These calculated values have been blurred a little, so none is exact.

With exchange and correlation described by approximate r2SCAN (VASP, relaxed, k points: 4), the shift of the electron barrier for arsenic incorporated interstitially in an amorphous Ti0.50Si0.50 film contacting Si (site 3 of sample 6, with 2 titanium and 6 silicon neighbors) is about 0.00 eV.
We report the approximate HSE06 (VASP, unrelaxed) shift of the electron barrier for the Al dopant occupying Si site 1 in layer 5 of an amorphous Ti0.33(Si,Ge)0.67 contact to Si0.5Ge0.5 (1 Ge and 3 Si nearest neighbors, sample 4) as 1.11 eV.
For B_Si at the a-Ti0.50Si0.50/Si contact (sample 23, plane 1, site 1, neighbours: 1 Ti, 4 Si), approximate r2SCAN (VASP, relaxed, k points: 4) gives the shift of the electron barrier as about 0.12 eV.
If approximate HSE06+SOC is used for the B-doped a-Ti0.50Si0.50/Si contact (sample 23, dopant on Si site 1 in plane 3, with 4 Si neighbors), the resulting shift of the electron barrier is 0.6 eV.
The approximate r2SCAN (Ansatz, unrelaxed, cells: 2, k points: 3) value of the shift of the electron barrier for the P dopant occupying Si site 1 in layer 2 of an amorphous Ni0.50(Si,Ge)0.50 contact to Si0.5Ge0.5 (3 Ge and 1 Si nearest neighbors, sample 4) is about -0.3 eV.
The approximate HSE06+SOC data give the shift of the electron barrier for the P-doped a-Hf0.50Si0.50/Si contact (sample 2, dopant on Si site 1 in plane 5, with 4 Si neighbors) as about -0.6 eV.
With exchange and correlation described by approximate HSE06 (Ansatz, unrelaxed), the shift of the electron barrier for the P-on-Si defect in atomic layer 4 (site 7, next to 4 Si atoms) of the Si/amorphous Ti0.50Si0.50 junction, wide sample 5 is -0.59 eV.
If you need the shift of the electron barrier for Se for Si in plane 4 (site 3, with 2 Ge and 2 Si as neighbours) at a contact of amorphous Ti0.50(Si,Ge)0.50 on Si0.5Ge0.5, wide sample 3, approximate HSE06 (VASP, unrelaxed) gives -0.5 eV.
System: C_Ge at the a-Ti0.33(Si,Ge)0.67/Si0.5Ge0.5 contact (plane 2, site 3, 1 Ge + 3 Si neighbours, sample 1); functional: approximate r2SCAN (Ansatz, unrelaxed); shift of the electron barrier: about -0.15 eV.
Using approximate HSE06+SOC, we find that the shift of the electron barrier for the B-doped a-Ti0.50Si0.50/Si contact (sample 26, dopant on Si site 2 in plane 4, with 4 Si neighbors) is about 0.48 eV.
Here the shift of the electron barrier for B_Ge at the a-Ti0.50(Si,Ge)0.50/Si0.5Ge0.5 contact (plane 3, site 3, 3 Ge + 1 Si neighbours, sample 13) is given by approximate HSE06+SOC as about 0.41 eV.
